In contrast, Cr0.9W0.1 has an ML-estimated characteristic Debye temperature of 580 K.

Key facts about CeGa intermetallic
• ML-estimated C44: 34.0 gigapascals

fwiw the ML-estimated lattice constant a of cubic Cs<sub>5</sub>Ti<sub>6</sub>FeO<sub>16</sub> (cesium titanium iron oxide) (#212) is 7.84 Å

The ML-estimated a-axis lattice constant of cubic Cl1 N2 Na7 (#216) is close to 6.78 Å.

By comparison, the ML-estimated C_33 of H3 O3 Yb1 is 110 GPa.

% hexagonal RbCl<sub>0.52</sub>I<sub>0.48</sub> (#186): ML-estimated unit-cell parameter a = 5.754 ångströms

Example 2.3. Ca<sub>0.7</sub>Eu<sub>0.3</sub>B<sub>6</sub> (calcium europium boride) has an ML-estimated highest zone-centre phonon frequency of 1265 cm⁻¹.

In Si<sub>0.99</sub>Ba<sub>0.01</sub>Sb, ML-estimated band gap energy is 1.45 eV.